Properties predicted by machine learning for materials that may not exist:

ML-DFT-r2SCAN gives BaCuIr2 (#166) a reflectivity at 650 nm of 50.2 %.
ML-DFT-r2SCAN gives Pt5Al2 (Cccm) an interband part of Im ε(ω) at a photon energy of 5 eV of 6.77.
ML-DFT-r2SCAN gives Zr6Zn3PPt2N2 (#156) an inverse volume compressibility of 159 GPa.
ML-DFT-r2SCAN predicts that Sr3Mg4Sn3N2 (#6) has an interband part of Im ε(ω) at a photon energy of 1.5 eV of 7.1.